PdSn5Se4 (space group I4/mmm); ML-r2SCAN+rVV10; least unscreened plasma energy over polarisations: 2.82 eV
Pu₃IrAu₂Mg₃ (space group P6̄2m, hexagonal); ML-r2SCAN meta-GGA; reflectance (550 nm): 55.8 %
RuOBr (space group Pmmn, orthorhombic); ML-r2SCAN+D4; density: 6.07 g/cm³
ScNi₃In₆ (space group P3̄1c, trigonal); ML-r2SCAN meta-GGA; resistivity times mean free path along best axis: 15.1 ×10⁻¹⁶ Ω m²